Ni3LaZn4 [I4/mmm] was studied in ML-DFT (r2SCAN), where its electrical resistivity at 300 K equals 25.9 uOhm cm.
EuZn2Al2 [Imm2] was studied in ML-DFT (PBEsol), where its electrical resistivity at 300 K equals 16.3 uOhm cm.
Zr2Ti2Fe7Ge3Pt3 [Im-3m] was studied in ML-DFT (r2SCAN), where its electrical resistivity at 300 K equals 68 uOhm cm.
LaPd2In [P63/mmc] was studied in ML-DFT (r2SCAN), where its electrical resistivity at 300 K equals 22.1 uOhm cm.
LiCu2Se2 [P-4m2] was studied in ML-DFT (r2SCAN), where its electrical resistivity at 300 K equals 39.6 uOhm cm.
Within ML-DFT (r2SCAN), U2Ru2Sn [P4/mbm] is found to have an electrical resistivity at 300 K of 104 uOhm cm.
Within ML-DFT (r2SCAN), NB2 [P6/mmm] is found to have an electrical resistivity at 300 K of 7.8 uOhm cm.
Ru5Pd2 [R32] was studied in ML-DFT (r2SCAN), where its electrical resistivity at 300 K equals 26.0 uOhm cm.